Machine-learning estimates, not calculations

1. ThNi₂(10-10)/tetragonal YSi₂(001) junction: ML-predicted r2SCAN+rVV10 work of separation 4.37 J/m²
2. TaAs₂(20-1)/Ru(0001) junction: ML-predicted r2SCAN+rVV10 work of separation 3.51 J/m²
3. NiSi₂(111)/NiSb₂(010) junction: ML-predicted r2SCAN+rVV10 work of separation 1.31 J/m²
4. Fm-3m LaTe(100) on Fm-3m NiO(100): ML-predicted r2SCAN+rVV10 (remark: this method failed a lab check: work of separation) work of separation 0.77 J/m²
5. TiRe(111)/PtIn₂(111) junction: ML-predicted r2SCAN+rVV10 work of separation 4 J/m²
6. ScNiSb(110)/ZnSnAs₂(110) junction: ML-predicted r2SCAN+rVV10 work of separation 2.1 J/m²
7. Zr(0001)/Nb₅B₆(010) junction: ML-predicted r2SCAN+rVV10 work of separation 4.36 J/m²
8. F-43m BeS(110) on I4/mcm TlInTe2(110): ML-predicted r2SCAN+rVV10 work of separation 0.26 J/m²
9. Sb₂Te(0001)/Cu₂GeTe₃(101) junction: ML-predicted r2SCAN+rVV10 work of separation 0.53 J/m²
10. Pm-3n V3Sb(110) on P21/m Ta2Se3(10-1): ML-predicted r2SCAN+rVV10 work of separation 2.73 J/m²
11. SiSe₂(010)/SnO(001) junction: ML-predicted r2SCAN+rVV10 work of separation 0.19 J/m²
12. Pt(111)/BiOI(001) junction: ML-predicted r2SCAN+rVV10 (remark: this method failed a lab check: work of separation) work of separation 0.61 J/m²
13. ThRh₃(100)/Cu₂O(110) junction: ML-predicted r2SCAN+rVV10 (remark: this method failed a lab check: work of separation) work of separation 2.73 J/m²
14. BaMoO₃(100)/NaBr(110) junction: ML-predicted r2SCAN+rVV10 (remark: this method failed a lab check: work of separation) work of separation 0.86 J/m²
15. hexagonal CdS(11-20)/In₂Ge₂O₇(010) junction: ML-predicted r2SCAN+rVV10 work of separation 0.93 J/m²
16. hexagonal CuAlO₂(11-20)/SrCO₃(001) junction: ML-predicted r2SCAN+rVV10 work of separation 1.22 J/m²
17. NbGe₂(10-10)/Al(110) junction: ML-predicted r2SCAN+rVV10 work of separation 3.13 J/m²
18. ZrGe(010)/SrMg₂N₂(10-11) junction: ML-predicted r2SCAN+rVV10 (remark: this method failed a lab check: work of separation) work of separation 1.42 J/m²
19. CuAl(10-1)/YGe₃(010) junction: ML-predicted r2SCAN+rVV10 work of separation 2.59 J/m²
20. Ir₃Si(001)/NiSi(001) junction: ML-predicted r2SCAN+rVV10 work of separation 4.6 J/m²
21. YNi₂(100)/Yb(100) junction: ML-predicted r2SCAN+rVV10 work of separation 2.36 J/m²
22. Zr₂Ni(101)/Ag(100) junction: ML-predicted r2SCAN+rVV10 work of separation 2.65 J/m²
23. LaMg(110)/NdPt₂(110) junction: ML-predicted r2SCAN+rVV10 work of separation 2.93 J/m²
24. Co₂FeAl(110)/Pb₂ZrTiO₆(100) [perovskite (110)] junction: ML-predicted r2SCAN+rVV10 (remark: this method failed a lab check: work of separation) work of separation 1.78 J/m²
25. C2/m Ga2O3(100) on C2/m SrBi2O4(100): ML-predicted r2SCAN+rVV10 work of separation 0.38 J/m²
26. Pnma TiSi(001) on P4/mmm CoPt(001): ML-predicted r2SCAN+rVV10 work of separation 4.14 J/m²
27. Pm-3n Nb3Pt(110) on P-31m Ta2N(10-10): ML-predicted r2SCAN+rVV10 work of separation 4.71 J/m²
28. HfH₂(112)/Re(0001) junction: ML-predicted r2SCAN+rVV10 work of separation 3.5 J/m²
29. Pt(110)/cubic GeTe(110) junction: ML-predicted r2SCAN+rVV10 (remark: this method failed a lab check: work of separation) work of separation 2.96 J/m²
30. Ti₃Al(10-10)/Si₂N₂O(100) junction: ML-predicted r2SCAN+rVV10 (remark: this method failed a lab check: work of separation) work of separation 4.19 J/m²
31. Fddd TiSi2(001) on P6/mmm TaB2(0001): ML-predicted r2SCAN+rVV10 work of separation 4.78 J/m²
32. SrCaGe(100)/PbBr₂(100) junction: ML-predicted r2SCAN+rVV10 work of separation 1.08 J/m²